# Surrogate-model predictions for real and hypothetical materials (not simulated directly)

compound  symmetry  case  method  remark  result
BeCd4Mg8Se13  Cc  at T = 300 K  ML-r2SCAN+rVV10  -  lattice thermal conductivity without isotope scattering 4.8 W/mK
BBa4ErO8Ru  P21  -  ML-r2SCAN+U  -  conduction-band effective mass 1.82 m₀
amorphous Si28Y28Sc26Al18 oxide  -  -  ML-HSE06  a learned potential made the glass  predicted electronic band gap taking tail states into account 5.54 eV
AlBi2CuN6  R3  -  ML-r2SCAN+U  -  conduction-band effective mass 0.53 m₀
H-terminated diamond(100)/MoNi4 interface  -  -  ML-r2SCAN  -  interface energy per unit area 2.62 J/m²
Au2ZnSiSe2S2  Pc  -  ML-HSE06  -  formation energy from the elements -0.44 eV/atom
In2AsP(001)/PdH interface  -  -  ML-r2SCAN with HSE06 band edges  this method failed a lab check  n-type Schottky barrier -0.02 eV
a-In0.31Sn0.3Zn0.21W0.18Ox  -  -  ML-r2SCAN with HSE06's shift  a learned potential made the glass; this method failed a lab check  predicted Tauc band gap 3.23 eV
GaAs0.25P0.75/Zn0.3125Cd0.6875S0.75Se0.25 on GaAs(110)  -  -  ML-HSE06 with spin–orbit coupling  this method failed a lab check  valence band offset ΔEv (positive if lower in Zn0.3125Cd0.6875S0.75Se0.25) 0.95 eV
Tl2WSe4  Pnma  Tl migration by the vacancy mechanism, charge: 2, path: the easiest  ML-r2SCAN+rVV10 on a learned potential's paths  -  diffusion energy barrier 0.49 eV
sodium indate  R-3m  O-site vacancy (V_O)  ML-DD-RSH-CAM  further charges may be stable  (0/+1) thermodynamic transition level above the valence band edge 3.98 eV
Sc4Pd5In  P4/mmm  -  ML-r2SCAN  -  plasma frequency ωp 5.18 eV
CdS0.5625Se0.4375/InP on GaSb(110)  -  -  ML-HSE06 with spin–orbit coupling  this method failed a lab check  conduction band offset ΔEc (positive if lower in CdS0.5625Se0.4375) -0.03 eV
amorphous Sn54Mg26Ag20 oxide  -  -  ML-r2SCAN  a learned potential made the glass  static relative permittivity 14.5
Se3Zr2  R-3  -  ML-HSE06  -  predicted band gap 0.00 eV
TlAgZrSe3  P21/m  (100) surface  ML-r2SCAN+rVV10  -  ionization potential 4.28 eV